Surrogate-model predictions for possibly hypothetical materials (not first-principles results):

[ML-r2SCAN+rVV10] ordered KGeTe2.25Se0.75 (C2/m, no. 12): bulk modulus B0 = 16.2 GPa
[ML-r2SCAN] intermetallic Ca16Cu3Pd9 (F-43m, no. 216): bulk modulus B0 = 43.0 GPa